| compound | symmetry | case | functional | remark | result |
|---|---|---|---|---|---|
| gold (Au) | - | dilute limit of Te doping | ML-r2SCAN | - | heat of solution with respect to the pure elemental solute 0.92 eV |
| Bi2Se3 (0001) on top of InN (10-10) | - | - | ML-r2SCAN+rVV10 with HSE06 band edges | - | VBM of the film relative to the substrate 0.15 eV |
| melt-quenched amorphous Ti–B–Al–O (29.6 at.% Ti, 2.7 at.% B, 1.7 at.% Al and 65.9 at.% O) | - | - | ML-r2SCAN+rVV10 | a learned potential made the glass | Young's modulus (Y) 120 GPa |
| interface of In0.375Ga0.625As0.9375Sb0.0625 with Al0.0625Ga0.9375As on Si0.75Ge0.25(001) | - | - | ML-HSE06 + SOC | this method failed a lab check | CBM of the second layer relative to the first layer 0.38 eV |
| MgF2 (110) (rutile type) covered by Sr (111) | - | - | ML-r2SCAN+rVV10 | this method failed a lab check | ideal work of separation 0.73 J m⁻² |
| monoclinic ordered Mg0.75Zn0.25O | Cm, no. 8 | - | ML-r2SCAN | - | bulk elastic modulus 130 GPa |
| amorphous Sb57Y26Ti17 oxide | - | - | ML-r2SCAN | a learned potential made the glass | E_form -2.46 eV per atom |
| monoclinic Mg3 S1 Te2 | Cc, no. 9 | lithium atom occupying a magnesium lattice site (Li_Mg) | ML-DD-RSH-CAM | further charges may be stable | (0/−) thermodynamic transition level above the valence band edge 0.95 eV |
| tetragonal In1 Li2 Sc1 Se4 | I-4, no. 82 | - | ML-r2SCAN+rVV10 | - | average electron effective mass 1.50 mₑ |
| triclinic S1 Se1 Th1 Ti1 Zr2 | P-1, no. 2 | - | ML-r2SCAN | - | predicted E_gap 0.00 eV |
| tetragonal In2 Se7 Zr1 | I-42d, no. 122 | - | ML-DD-r2SCANH with spin-orbit coupling | - | predicted E_gap 1.76 eV |
| tetragonal Pd1 Ti8 Zn3 | P4/mmm, no. 123 | (001) surface plane | ML-r2SCAN | - | work function Φ 4.07 eV |
| amorphous B51La42Te4Pb3 oxide | - | - | ML-r2SCAN | a learned potential made the glass | zero-frequency dielectric constant 14.4 |
| KTaO3/BaZrO3 on La0.5Y0.5Ga0.5Sc0.5O3(001) | - | - | an ML model of a dielectric-dependent hybrid + SOC | this method failed a lab check | CBM of the second layer relative to the first layer 1.34 eV |
| tetragonal Be5 Pt1 Te6 | P42/mmc, no. 131 | temperature: 300 | ML-r2SCAN | - | κL (avg., isotopically pure, 300 K, r2SCAN-BTE) 34 W m⁻¹ K⁻¹ |
| Ni3Al electrode on amorphous ZrO2, with 7 interfacial O atoms per nm² | - | - | ML-r2SCAN | a learned potential made the glass | unrelaxed W_sep 3.67 J m⁻² |